ML estimates for real and hypothetical materials

Calculations on SiHf on amorphous SiO2 with ML-r2SCAN meta-GGA (remark: a learned potential made the glass) yield a work of adhesion Wad for rigid separation of 1.29 J m-2.
With ML-r2SCAN meta-GGA, we obtain for crystalline Cr3V deposited on a-HfO2, interfacial oxygen 2 nm⁻² (remark: a learned potential made the glass) a work of adhesion Wad for rigid separation of 3.27 J m-2.
Calculations on Ga3Cr deposited on a-Al2O3 with ML-r2SCAN meta-GGA (remark: a learned potential made the glass) yield a work of adhesion Wad for rigid separation of 0.65 J m-2.
With ML-r2SCAN meta-GGA, we obtain for Y3Lu deposited on a-SiO2 (remark: a learned potential made the glass) a work of adhesion Wad for rigid separation of 3.80 J m-2.
Calculations on PbRe deposited on a-ZrO2 with ML-r2SCAN meta-GGA (remark: a learned potential made the glass) yield a work of adhesion Wad for rigid separation of 0.25 J m-2.
Calculations on crystalline Ti3NbC4 deposited on a-Al2O3 with ML-r2SCAN meta-GGA (remark: a learned potential made the glass) yield a work of adhesion Wad for rigid separation of 1.07 J m-2.
Calculations on RhTi on amorphous HfO2 with 7 O/nm² between them with ML-r2SCAN meta-GGA (remark: a learned potential made the glass) yield a work of adhesion Wad for rigid separation of 3.87 J m-2.
With ML-r2SCAN meta-GGA, we obtain for LaY on amorphous SiO2 (remark: a learned potential made the glass) a work of adhesion Wad for rigid separation of 3.21 J m-2.